Estimated by a model fitted to DFT

ML-predicted HSE06 predicts that the first-neighbour pair formed by one Sc atom in place of a host La atom and N substituting for O in hexagonal La2O3 has a binding energy (attraction positive) for N_O(-1) + Sc_La(0) → N_O–Sc_La(-1) of 0.13 eV.

estimated HSE06 gives a complex of a C_Ca substitution and Sc substituting for Ca in fluorite CaF2 a binding energy of the -4 complex of 1.96 eV.

surrogate HSE06 predicts that a nearest-neighbor pair of P replacing an O atom and C at an O site in wurtzite BeO (P63mc) has a complex binding energy, C_O(0) + P_O(0) → C_O–P_O(0) of 2.8 eV.

ML-estimated HSE06 gives F on O's site next to Mg on Sn's site in rutile SnO2 a binding energy (positive if they attract) (between neutral defects) of 3.07 eV.

estimated HSE06 predicts that a complex of chlorine replacing a selenium atom and a lithium atom occupying a tungsten site in bulk 2H-WSe2 has a binding energy for all-neutral constituents of 2.59 eV.

ML-predicted HSE06 gives a complex of titanium on the germanium site and titanium on the germanium site in quartz-type GeO2 a reaction energy gain for Ti_Ge(0) + Ti_Ge(0) → Ti_Ge–Ti_Ge(0) of 0.04 eV.

ML-estimated HSE06 gives the Ag-on-Si substitution as a nearest neighbour of a vacancy on the Si sublattice in 4H-SiC (P63mc) a binding energy (positive if they attract) (Fermi level at the conduction band's bottom) of -1.86 eV.

ML-estimated HSE06 predicts that a complex of Cd on the Ga site and Nb on the Ga site in zinc-blende GaP (F-43m) has an association energy for Cd_Ga(-1) + Nb_Ga(0) → Cd_Ga–Nb_Ga(-1) of 0.1 eV.

estimated HSE06 gives the Cl_O-Ga_Al complex in θ-Al2O3 a binding energy (positive if they attract) (Fermi level at the conduction band's bottom) of 0.83 eV.

estimated HSE06 predicts that S on Ge's site next to interstitial Cu in alpha-Ge has an energy gain upon S_Ge(0) + Cu_i(+1) → S_Ge–Cu_i(+1) of 0.79 eV.

surrogate HSE06 predicts that the Fe_i-H_i pair in monoclinic HfO2 has a binding energy (Fermi level at the conduction band's bottom) of -0.01 eV.

estimated HSE06 predicts that Nb on Si's site next to interstitial Na in alpha-quartz SiO2 (P3221) has a binding energy (attraction positive) for Nb_Si(0) + Na_i(+1) → Nb_Si–Na_i(+1) of 0.29 eV.

surrogate HSE06 gives Ge on the Zr site beside Cd in place of one Zr atom in Hf0.5Zr0.5O2 in hafnia's polar orthorhombic form, with Hf and Zr in alternate (001) planes an association energy for Cd_Zr(-2) + Ge_Zr(-2) → Cd_Zr–Ge_Zr(-4) of -0.27 eV.

ML-estimated HSE06 gives the nearest-neighbour pair of one Li atom in an interstitial position and W on the B sublattice in h-BN (P63/mmc) a binding energy associated with W_B(-1) + Li_i(0) → W_B–Li_i(-1) of 2.57 eV.

ML-HSE06 gives the Ge_Ti-Na_Ti complex in anatase TiO2 (I41/amd) an energy lowering upon pairing, Ge_Ti(0) + Na_Ti(-3) → Ge_Ti–Na_Ti(-3) of 0.12 eV.

surrogate HSE06 predicts that a Mo_Ga substitution beside carbon on the gallium site in beta-Ga2O3 (C2/m) has a stabilization energy of the pair in C_Ga(+1) + Mo_Ga(+1) → C_Ga–Mo_Ga(+2) of 0.19 eV.